In place of calculations or measurements, all entries below give a machine-learned model's estimate of what the named method would yield. Some random noise has been added.

Note that the ML-predicted r²SCAN segregation energy (negative when the best interface site is more stable than a site inside the semiconductor) for the Bi_Si substitutional defect at the interface of SiGe(110) with an overlayer of YGa6 (relaxed from COD 1523759) (remark: an idealized interface) is -1.4 eV.
For Zr at an interstitial site at the buried interface of ZrVSi-covered Si(110) (remark: an idealized interface), we find the ML-predicted r²SCAN best-site segregation energy (interface minus semiconductor interior) to be about -1.81 eV.
With ML-predicted r²SCAN, the segregation energy (energy change on moving the dopant from inside the semiconductor to its most stable interface site) for the Fe interstitial at an interface site in the Nb/Ge(111) stack (remark: an idealized interface) is -2.9 eV.
Here the segregation energy (final minus initial energy as the dopant leaves the semiconductor interior for the best interface site) for Bi on the Ge sublattice at the Ge(111) face beneath a layer of TaGe2 (remark: an idealized interface) is given by ML-predicted r²SCAN as -1.5 eV.
Modelling a substitutional Sn atom where Os meets Si(001) (remark: an idealized interface) with ML-predicted r²SCAN, one finds that the interfacial dopant segregation energy is about -1.12 eV.
In the ML-predicted r²SCAN description of an interstitial Nb atom at the junction of IrGa (relaxed from COD 1523837) and Si(111) (remark: an idealized interface), the segregation energy is -2.5 eV.
Using ML-predicted r²SCAN, we find that the interface segregation energy (referenced to the dopant inside the semiconductor, negative if the best interface site attracts it) for substitutional S on the Si site at the boundary between Si(111) and a film of Au (fcc) (remark: an idealized interface) is -1.76 eV.
The short answer is that the ML-predicted r²SCAN dopant segregation energy (best interface site relative to the semiconductor interior, negative if the interface is preferred) for an extra Li atom between lattice sites at the buried interface of Mo3Si (A15)-covered SiGe(110) (remark: an idealized interface) is about -0.7 eV.
ML-predicted r²SCAN predicts the energy of segregation (dopant at the optimal interface site minus dopant in the semiconductor) for interstitial Co at the interface of Si(001) with an overlayer of TaGe2 (remark: an idealized interface) to be -2.0 eV.
The short answer is that the ML-predicted r²SCAN segregation energy (final minus initial energy as the dopant leaves the semiconductor interior for the best interface site) for a single Mo interstitial at the interface between W and Si(001) (remark: an idealized interface) is -2.3 eV.
Checked the ML-predicted r²SCAN solute segregation energy (energy with the dopant at its preferred interface site less that with it in the semiconductor) for Si substituting for Ge where Ti3Cu4 meets Ge(001) (remark: an idealized interface) and got 0.0 eV.
Result for an extra W atom between lattice sites sitting between the Y5Ge3 (Mn5Si3 type) film and the Si(001) surface (remark: an idealized interface), ML-predicted r²SCAN level, segregation energy (negative when the best interface site is more stable than a site inside the semiconductor): about -2.2 eV.
Turning to an interstitial Pt atom at the plane of contact between Ni3Si (Cu3Au type) and SiGe(001) (remark: an idealized interface), the ML-predicted r²SCAN segregation energy (final minus initial energy as the dopant leaves the semiconductor interior for the best interface site) amounts to about -2.3 eV.
For Bi (arsenic type) on Ge(001) with In at a site normally held by Ge at the interface (remark: an idealized interface), ML-predicted r²SCAN gives the interfacial segregation energy as -1.2 eV.
The entry for the Mo8P5/Si(111) interface with S on the Si sublattice (remark: an idealized interface) records the ML-predicted r²SCAN dopant segregation energy as about -3.1 eV.
For the segregation energy (negative when the best interface site is more stable than a site inside the semiconductor) for Mg occupying one Si site at the buried interface of Mo3Si (A15)-covered Si(111) (remark: an idealized interface), the ML-predicted r²SCAN value is -3.01 eV.
